Output of a DFT surrogate for possibly hypothetical materials (not simulated directly)

BaIn5Li2 in Immm, no. 71
functional: ML-DFT (r2SCAN)
plasmonic figure of merit −ε′/ε″ at 633 nm: 0.46

CoSn8Y4 in Pmm2, no. 25
functional: ML-DFT (r2SCAN)
plasmonic figure of merit −ε′/ε″ at 633 nm: 0.03

Hf5Ta4 in P63/mcm
functional: ML-DFT (r2SCAN)
plasmonic figure of merit −ε′/ε″ at 633 nm: 0.14

Ba2Ga3Ni7Sn6Ta2 in P312, no. 149
functional: ML-DFT (r2SCAN)
plasmonic figure of merit −ε′/ε″ at 633 nm: 0.00

Mn2Mo2NbTi4 in P-1, no. 2
functional: ML-DFT (r2SCAN)
plasmonic figure of merit −ε′/ε″ at 633 nm: 0.07

Dy3Cu9Pd2 in Immm
functional: ML-DFT (r2SCAN)
plasmonic figure of merit −ε′/ε″ at 633 nm: 0.43

Ga4GePd3Sr2 in P-4m2, no. 115
functional: ML-DFT (r2SCAN)
plasmonic figure of merit −ε′/ε″ at 633 nm: 0.67

VWRuPt in Pmmm
functional: ML-DFT (r2SCAN)
plasmonic figure of merit −ε′/ε″ at 633 nm: 0.03

Mn4Pt2Sr in I4/mmm, no. 139
functional: ML-DFT (r2SCAN)
plasmonic figure of merit −ε′/ε″ at 633 nm: 0.09

Hf4Ir3Mo in I4/mmm, no. 139
functional: ML-DFT (r2SCAN)
plasmonic figure of merit −ε′/ε″ at 633 nm: 0.00

ZrCr2W in P4/mmm
functional: ML-DFT (r2SCAN)
plasmonic figure of merit −ε′/ε″ at 633 nm: 0.01

B35SiW12 in C2, no. 5
functional: ML-DFT (r2SCAN)
plasmonic figure of merit −ε′/ε″ at 633 nm: 0.02